Surrogate-model predictions

* film of CsCl-type ThTe(110) on monoclinic Cu2GeSe3(010): ML-r2SCAN+rVV10 (remark: this method failed a lab check: work of separation) work of separation W_sep 1.86 J m-2
* P6/mmm BaAg5(11-21) on Pnma SrCaSi(001): ML-r2SCAN+rVV10 (remark: this method failed a lab check: work of separation) work of separation W_sep 1.31 J m-2
* Ta-terminated TaN(0001) (ε-TaN type) covered by Pb(111): ML-r2SCAN+rVV10 (remark: this method has passed no lab check, and failed one on pairs that react) work of separation W_sep 3.27 J m-2
* Fm-3m Pt(100) on I4/mcm CuAl2(101): ML-r2SCAN+rVV10 work of separation W_sep 4.98 J m-2
* δ-MoN-type MoN(0001) covered by Cu3Au(111): ML-r2SCAN+rVV10 (remark: this method has passed no lab check, and failed one on pairs that react) work of separation W_sep 2.25 J m-2
* film of hexagonal Zr5Al3C(0001) on Mn5Si3-type Y5Si3(0001): ML-r2SCAN+rVV10 work of separation W_sep 2.69 J m-2
* film of antiperovskite Ti3AlN(110) on orthorhombic V3B4(001): ML-r2SCAN+rVV10 work of separation W_sep 5.45 J m-2
* film of c-BN(100) on tetragonal Zr3GeO8(001): ML-r2SCAN+rVV10 work of separation W_sep 4.46 J m-2